Surrogate-model predictions

{"formula": "D8m W5Si3 (101)/hexagonal Ru (10-11)", "xc": "ML-estimated r2SCAN+rVV10", "work of separation [J/m²]": 5.41}
{"formula": "hexagonal YSi2 (10-10)/monoclinic As2Te3 (100)", "xc": "ML-estimated r2SCAN+rVV10", "remark": "this method failed a lab check: work of separation", "work of separation [J/m²]": 0.41}
{"formula": "MAX-phase Ti2GaN (0001)/orthorhombic Nb2C (201)", "xc": "ML-estimated r2SCAN+rVV10", "work of separation [J/m²]": 4.52}
{"formula": "CaFe2O4-type SrY2O4 (001)/rhombohedral BaTiO3 (11-20)", "xc": "ML-estimated r2SCAN+rVV10", "work of separation [J/m²]": 1.55}
{"formula": "Fd-3m ZrW2(110) on Fd-3m ZrMo2(110)", "xc": "ML-estimated r2SCAN+rVV10", "work of separation [J/m²]": 6.77}
{"formula": "α-Ta (110)/orthorhombic V6Si5 (011)", "xc": "ML-estimated r2SCAN+rVV10", "work of separation [J/m²]": 4.31}
{"formula": "Pnma YScO3(100) on Fm-3m LaN(100)", "xc": "ML-estimated r2SCAN+rVV10", "work of separation [J/m²]": 1.04}
{"formula": "cubic VN (100)/chalcopyrite CuAlTe2 (110)", "xc": "ML-estimated r2SCAN+rVV10", "remark": "this method failed a lab check: work of separation", "work of separation [J/m²]": 0.75}
{"formula": "cubic NiAl (110)/tetragonal Ga2AsP (100) [zincblende (110)]", "xc": "ML-estimated r2SCAN+rVV10", "remark": "this method failed a lab check: work of separation", "work of separation [J/m²]": 1.52}
{"formula": "cubic ZrN (100)/tetragonal K2HgO2 (001)", "xc": "ML-estimated r2SCAN+rVV10", "remark": "this method failed a lab check: work of separation", "work of separation [J/m²]": 1.29}
{"formula": "tetragonal NbP (103)/tetragonal PdHg (101)", "xc": "ML-estimated r2SCAN+rVV10", "work of separation [J/m²]": 1.9}
{"formula": "hexagonal TaSi2 (10-10)/cubic Rb2O (110)", "xc": "ML-estimated r2SCAN+rVV10", "remark": "this method failed a lab check: work of separation", "work of separation [J/m²]": 2.54}